Learned estimates of DFT results for possibly hypothetical materials:

amorphous B52Si48 oxynitride with 8% N
functional: ML-DFT (r2SCAN)
remark: a learned potential made the glass
ε(0): 3.76

melt-quenched amorphous 56.1Ta2O5-19.3Bi2O3-24.6HfO2 (mol%)
functional: ML-DFT (r2SCAN)
remark: a learned potential made the glass
ε(0): 21.2

amorphous Si82Nb18 oxynitride with 40% N
functional: ML-DFT (r2SCAN)
remark: a learned potential made the glass
ε(0): 8.0

melt-quenched amorphous 62.9HfO2-24.7SiO2-12.4Ta2O5 (mol%)
functional: ML-DFT (r2SCAN)
remark: a learned potential made the glass
ε(0): 14.0

melt-quenched amorphous W46S33Se21
functional: ML-DFT (r2SCAN)
remark: a learned potential made the glass
ε(0): 14.8

melt-quenched amorphous 53.6SnO2-34.6MgO-11.7In2O3 (mol%)
functional: ML-DFT (r2SCAN)
remark: a learned potential made the glass
ε(0): 14.0

melt-quenched amorphous 62.9SnO2-21.3ZnO-14.2GeO2-1.5In2O3 (mol%)
functional: ML-DFT (r2SCAN)
remark: a learned potential made the glass
ε(0): 13.9

amorphous Se61Te39
functional: ML-DFT (r2SCAN)
remark: a learned potential made the glass
ε(0): 20.6

amorphous Hf64Sn25W11 oxide
functional: ML-DFT (r2SCAN)
remark: a learned potential made the glass
ε(0): 16.8

melt-quenched amorphous Sn43Ga7Se50
functional: ML-DFT (r2SCAN)
remark: a learned potential made the glass
ε(0): 27.7

amorphous Al51Hf40Si9 oxide
functional: ML-DFT (r2SCAN)
remark: a learned potential made the glass
ε(0): 12.1

amorphous Si64Ca36 oxide
functional: ML-DFT (r2SCAN)
remark: a learned potential made the glass
ε(0): 7.19